Approximate values from a learned model for materials that may not exist (not first-principles results)

ML-HSE06 with spin–orbit coupling run on In0.625Ga0.375As0.4375P0.5625/In0.5Al0.5As on InP(001) (remark: this method failed a lab check) finished: ΔEv (In0.625Ga0.375As0.4375P0.5625 relative to In0.5Al0.5As) = 0.10 eV
ML-HSE06 with spin–orbit coupling run on In0.1875Al0.8125As0.5625P0.4375/Al0.125Ga0.875As0.625Sb0.375 on InP(001) (remark: this method failed a lab check) finished: ΔEv (In0.1875Al0.8125As0.5625P0.4375 relative to Al0.125Ga0.875As0.625Sb0.375) = -0.76 eV
ML-HSE06 with spin–orbit coupling run on interface of In0.4375Al0.5625As0.625Sb0.375 with GaSb (substrate: GaSb(001)) (remark: this method failed a lab check) finished: ΔEv (In0.4375Al0.5625As0.625Sb0.375 relative to GaSb) = -0.52 eV
ML-HSE06 with spin–orbit coupling run on In0.1875Ga0.8125As0.25Sb0.75/Hg0.1875Cd0.8125Se on GaSb(001) (remark: this method failed a lab check) finished: ΔEv (In0.1875Ga0.8125As0.25Sb0.75 relative to Hg0.1875Cd0.8125Se) = 1.14 eV
ML-HSE06 with spin–orbit coupling run on interface of GaAs0.75Sb0.25 with In0.5625Ga0.4375P (substrate: InP(001)) (remark: this method failed a lab check) finished: ΔEv (GaAs0.75Sb0.25 relative to In0.5625Ga0.4375P) = 0.57 eV
ML-HSE06 with spin–orbit coupling run on In0.9375Ga0.0625As0.875Sb0.125/AlAs0.5P0.5 on GaSb(001) (remark: this method failed a lab check) finished: ΔEv (In0.9375Ga0.0625As0.875Sb0.125 relative to AlAs0.5P0.5) = 0.39 eV
ML-HSE06 with spin–orbit coupling run on interface of InAs with Al0.5625Ga0.4375As0.4375Sb0.5625 (substrate: In0.75Al0.25As(001)) (remark: this method failed a lab check) finished: ΔEv (InAs relative to Al0.5625Ga0.4375As0.4375Sb0.5625) = -0.12 eV
ML-HSE06 with spin–orbit coupling run on interface of Al0.5Ga0.5Sb with InAs0.1875P0.625Sb0.1875 (substrate: GaSb(001)) (remark: this method failed a lab check) finished: ΔEv (Al0.5Ga0.5Sb relative to InAs0.1875P0.625Sb0.1875) = 0.36 eV
ML-HSE06 with spin–orbit coupling run on interface of InAs with AlAs0.125Sb0.875 (substrate: AlSb(001)) (remark: this method failed a lab check) finished: ΔEv (InAs relative to AlAs0.125Sb0.875) = -0.09 eV
ML-HSE06 with spin–orbit coupling run on interface of Al0.8125Ga0.1875Sb with In0.6875Al0.3125As (substrate: InP(001)) (remark: this method failed a lab check) finished: ΔEv (Al0.8125Ga0.1875Sb relative to In0.6875Al0.3125As) = 0.67 eV
ML-HSE06 with spin–orbit coupling run on interface of In0.625Al0.375As0.4375P0.5625 with Al0.5625Ga0.4375As0.4375Sb0.5625 (substrate: InP(001)) (remark: this method failed a lab check) finished: ΔEv (In0.625Al0.375As0.4375P0.5625 relative to Al0.5625Ga0.4375As0.4375Sb0.5625) = -0.61 eV
ML-HSE06 with spin–orbit coupling run on interface of GaAs with In0.3125Al0.5625Ga0.125P (substrate: Si0.21875Ge0.78125(001)) (remark: this method failed a lab check) finished: ΔEv (GaAs relative to In0.3125Al0.5625Ga0.125P) = 0.77 eV
ML-HSE06 with spin–orbit coupling run on interface of GaSb with In0.625Al0.375As0.6875Sb0.3125 (substrate: InAs(001)) (remark: this method failed a lab check) finished: ΔEv (GaSb relative to In0.625Al0.375As0.6875Sb0.3125) = 0.50 eV
ML-HSE06 with spin–orbit coupling run on interface of In0.1875Al0.8125N with Al0.125Ga0.875P (substrate: Al0.75Ga0.25N(0001)) (remark: this method failed a lab check) finished: ΔEv (In0.1875Al0.8125N relative to Al0.125Ga0.875P) = -0.76 eV
ML-HSE06 with spin–orbit coupling run on interface of ZnS0.6875Te0.3125 with ZnSe (substrate: Si(110)) (remark: this method failed a lab check) finished: ΔEv (ZnS0.6875Te0.3125 relative to ZnSe) = 0.31 eV
ML-HSE06 with spin–orbit coupling run on interface of GaAs0.875P0.125 with In0.0625Al0.9375As0.9375P0.0625 (substrate: GaAs(001)) (remark: this method failed a lab check) finished: ΔEv (GaAs0.875P0.125 relative to In0.0625Al0.9375As0.9375P0.0625) = 0.50 eV
ML-HSE06 with spin–orbit coupling run on interface of Cd0.0625Mg0.9375S with Si0.0625Ge0.9375 (substrate: GaAs(110)) (remark: this method failed a lab check) finished: ΔEv (Cd0.0625Mg0.9375S relative to Si0.0625Ge0.9375) = -2.49 eV
ML-HSE06 with spin–orbit coupling run on In0.9375Ga0.0625As/In0.25Al0.75As0.6875Sb0.3125 on InP(001) (remark: this method failed a lab check) finished: ΔEv (In0.9375Ga0.0625As relative to In0.25Al0.75As0.6875Sb0.3125) = 0.11 eV
ML-HSE06 with spin–orbit coupling run on Al0.6875Ga0.3125As0.375P0.625/Ge0.875Sn0.125 on GaAs(001) (remark: this method failed a lab check) finished: ΔEv (Al0.6875Ga0.3125As0.375P0.625 relative to Ge0.875Sn0.125) = -1.46 eV
ML-HSE06 with spin–orbit coupling run on interface of Al0.0625Ga0.9375Sb with Al0.4375Ga0.5625Sb (substrate: In0.125Ga0.875Sb(001)) (remark: this method failed a lab check) finished: ΔEv (Al0.0625Ga0.9375Sb relative to Al0.4375Ga0.5625Sb) = 0.19 eV
ML-HSE06 with spin–orbit coupling run on interface of In0.375Al0.625N with In0.25Al0.75N (substrate: GaN(0001)) (remark: this method failed a lab check) finished: ΔEv (In0.375Al0.625N relative to In0.25Al0.75N) = 0.22 eV
ML-HSE06 with spin–orbit coupling run on interface of In0.25Ga0.75Sb with In0.875Ga0.125As (substrate: InAs(001)) (remark: this method failed a lab check) finished: ΔEv (In0.25Ga0.75Sb relative to In0.875Ga0.125As) = 0.67 eV
ML-HSE06 with spin–orbit coupling run on interface of In0.0625Al0.9375Sb with GaAs0.1875Sb0.8125 (substrate: GaSb(001)) (remark: this method failed a lab check) finished: ΔEv (In0.0625Al0.9375Sb relative to GaAs0.1875Sb0.8125) = -0.36 eV
ML-HSE06 with spin–orbit coupling run on interface of ZnSe with In0.0625Ga0.9375Sb (substrate: InAs(001)) (remark: this method failed a lab check) finished: ΔEv (ZnSe relative to In0.0625Ga0.9375Sb) = -1.26 eV